Properties predicted by machine learning for possibly hypothetical materials

## Ba3 Br3 O3 Rh1 (P-1, no. 2)
ML-r2SCAN+rVV10 results
C11: 68 GPa

## Ba1 Se3 Zn1 (I-4m2, no. 119)
ML-DFT (r2SCAN) results
C11: 71 GPa

## inverse Heusler Ti₂VAl
ML-DFT (r2SCAN) results
C11: 161 GPa

## C₆H₄P₂O₇ (P2₁, no. 4)
ML-r2SCAN+rVV10 results
C11: 30 GPa

## Fe4 Ni5 W1 (P4/mmm, no. 123)
ML-DFT (r2SCAN) results
C11: 367 GPa

## Hf3GaC2 (P63/mmc)
ML-DFT (r2SCAN) results
C11: 369 GPa

## Ge1 S2 Y6 (P-62m, no. 189)
ML-DFT (r2SCAN) results
C11: 123 GPa

## B2 Nb3 (P4/mbm, no. 127)
ML-r2SCAN+rVV10 results
C11: 497 GPa

## Al2 Ga6 Ge1 Mg8 Sn3 (P1, no. 1)
ML-DFT (r2SCAN) results
C11: 90 GPa

## Gd5 O12 Y3 (I2₁2₁2₁, no. 24)
ML-DFT (r2SCAN) results
C11: 219 GPa

## Ti2RhPtCu2Ir2 (P-4m2)
ML-DFT (r2SCAN) results
C11: 351 GPa

## Ag2 B7 Cs1 Li4 O14 (P-1, no. 2)
ML-DFT (r2SCAN) results
C11: 102 GPa

## Fr1 H2 Pd1 (Cmcm, no. 63)
ML-DFT (r2SCAN) results
C11: 35 GPa

## Al4 Mn1 (P3m1, no. 156)
ML-DFT (r2SCAN) results
C11: 183 GPa

## Au2 Pd6 Y1 (P4₂/mnm, no. 136)
ML-DFT (r2SCAN) results
C11: 205 GPa

## As3 Bi2 In1 Zr3 (P-62m, no. 189)
ML-DFT (r2SCAN) results
C11: 135 GPa